# Estimates from a network trained on simulations

Cu<sub>3</sub>Ir<sub>4</sub>In (I4/mmm, #139) was studied in ML-r2SCAN, where its charge-current spin polarization P<sub>j</sub> equals 20 %. HfVPt<sub>2</sub>Ge<sub>4</sub> (P4mm, #99) was studied in ML-r2SCAN, where its charge-current spin polarization P<sub>j</sub> equals -5 %. V<sub>2</sub>CoP (P2<sub>1</sub>/m, #11) was studied in ML-r2SCAN, where its charge-current spin polarization P<sub>j</sub> equals 3 %. Within ML-r2SCAN+rVV10, Ba<sub>3</sub>Sr<sub>3</sub>ScRe<sub>3</sub>Pt<sub>3</sub> (Imm2, #44) is found to have a charge-current spin polarization P<sub>j</sub> of -1 %.